Surrogate-model predictions

According to ML-r2SCAN+rVV10, P63/mmc Ti(0001) on Fm-3m Rb2O(100) (remark: this method failed a lab check: work of separation) has a work of separation of 0.46 J/m².

At the ML-r2SCAN+rVV10 level, Pm-3m LiTl(100) on R-3 BaSnF6(10-10) (remark: this method failed a lab check: work of separation) shows a work of separation of 1.3 J/m².

According to ML-r2SCAN+rVV10, hexagonal Pt2Si3(0001) on hexagonal Ho(10-11) has a work of separation of 3.56 J/m².

According to ML-r2SCAN+rVV10, cubic ScPdSb(100) on cubic CdTe(100) has a work of separation of 1.43 J/m².

At the ML-r2SCAN+rVV10 level, monoclinic Cu6Sn5(001) on orthorhombic PtSi(101) shows a work of separation of 2.22 J/m².

According to ML-r2SCAN+rVV10, cubic SrTl(110) on cubic TaC(100) has a work of separation of 1.29 J/m².

According to ML-r2SCAN+rVV10, I-4 Zr3Te(110) on Fm-3m KF(100) (remark: this method failed a lab check: work of separation) has a work of separation of 0.61 J/m².

At the ML-r2SCAN+rVV10 level, orthorhombic MoGe2(101) on trigonal SrZn2P2(0001) (remark: this method failed a lab check: work of separation) shows a work of separation of 1.5 J/m².

According to ML-r2SCAN+rVV10, cubic V(100) on cubic ThN(100) has a work of separation of 2.58 J/m².

At the ML-r2SCAN+rVV10 level, Cr(110) on CaF2(110) (fluorite structure) (remark: this method failed a lab check: a work of adhesion's change between two substrates) shows a work of separation of 0.84 J/m².

According to ML-r2SCAN+rVV10, cubic MgAg(110) on cubic Li2Se(110) (remark: this method failed a lab check: work of separation) has a work of separation of 0.73 J/m².

At the ML-r2SCAN+rVV10 level, cubic Pd(111) on tetragonal CuAu(001) shows a work of separation of 3.79 J/m².

At the ML-r2SCAN+rVV10 level, tetragonal Nb5Se4(100) on hexagonal Mn5Ge3(10-10) shows a work of separation of 1.11 J/m².

According to ML-r2SCAN+rVV10, Rh(001)/AlF3(01−12) (rhombohedral trifluoride structure) (remark: this method failed a lab check: a work of adhesion's change between two substrates) has a work of separation of 0.45 J/m².

According to ML-r2SCAN+rVV10, tetragonal W5Si3(110) on rhombohedral Bi(01-12) has a work of separation of 2.19 J/m².

According to ML-r2SCAN+rVV10, tetragonal TiH2(101) on cubic Nb3Ge(100) has a work of separation of 2.7 J/m².